Estimated by a model fitted to DFT

{"compound": "hexagonal BN(0001) with a TaRu(101) overlayer", "method": "ML-estimated r²SCAN+rVV10", "remark": "this method failed a lab check: work of separation", "work of separation [J m⁻²]": 0.79}
{"compound": "Si(100) with a Cu₃VSe₄(100) overlayer", "method": "ML-estimated r²SCAN+rVV10", "work of separation [J m⁻²]": 0.94}
{"compound": "Pt₂B(101̄0) with a CoSn(0001) overlayer", "method": "ML-estimated r²SCAN+rVV10", "work of separation [J m⁻²]": 3.92}
{"compound": "NaO(101̄0) with a Ga(111) overlayer", "method": "ML-estimated r²SCAN+rVV10", "remark": "this method failed a lab check: work of separation", "work of separation [J m⁻²]": 1.25}